Co3RuSi8 (Pm-3m)
functional: ML-DFT (r2SCAN)
absorptive part of the interband relative permittivity at 1 eV: 15.9

Sc$_2$VB$_6$ (#191)
functional: ML-DFT (r2SCAN)
absorptive part of the interband relative permittivity at 1 eV: 19.6

Sc$_6$AgAs$_2$ (#189)
functional: ML-DFT (r2SCAN)
absorptive part of the interband relative permittivity at 1 eV: 25.1

MoAuZn$_2$ (#99)
functional: ML-DFT (r2SCAN)
absorptive part of the interband relative permittivity at 1 eV: 29.6

Zr$_6$Al$_7$Ni$_2$Ag$_2$Ir$_2$ (#1)
functional: ML-DFT (r2SCAN)
absorptive part of the interband relative permittivity at 1 eV: 36.3

Y5Al3Zn4In (P4/mmm)
functional: ML-DFT (r2SCAN)
absorptive part of the interband relative permittivity at 1 eV: 30.2

BaIrAl (Pnma)
functional: ML-DFT (r2SCAN)
absorptive part of the interband relative permittivity at 1 eV: 26.4

Ga$_3$Ge$_2$Pd$_5$Pt$_2$ (#65)
functional: ML-DFT (r2SCAN)
absorptive part of the interband relative permittivity at 1 eV: 30.9

Ca$_3$CuGa$_4$ (#59)
functional: ML-DFT (r2SCAN)
absorptive part of the interband relative permittivity at 1 eV: 25.1

In2Mn3Ga3 (P1)
functional: ML-DFT (r2SCAN)
absorptive part of the interband relative permittivity at 1 eV: 50.8

Ag$_5$ZnGa (#123)
functional: ML-DFT (r2SCAN)
absorptive part of the interband relative permittivity at 1 eV: 22.4

Nd$_2$MnGa$_6$ (#225)
functional: ML-DFT (r2SCAN)
absorptive part of the interband relative permittivity at 1 eV: 25.4

CaPd$_3$In$_2$ (#1)
functional: ML-DFT (r2SCAN)
absorptive part of the interband relative permittivity at 1 eV: 39.8

Sc$_3$W$_2$Zn$_9$ (#71)
functional: ML-DFT (r2SCAN)
absorptive part of the interband relative permittivity at 1 eV: 39.4

Na$_3$Ca$_2$PdO$_6$ (#12)
functional: ML-DFT (r2SCAN)
absorptive part of the interband relative permittivity at 1 eV: 1.47

La$_6$As$_2$NS$_3$ (#12)
functional: ML-r2SCAN+rVV10
absorptive part of the interband relative permittivity at 1 eV: 3.72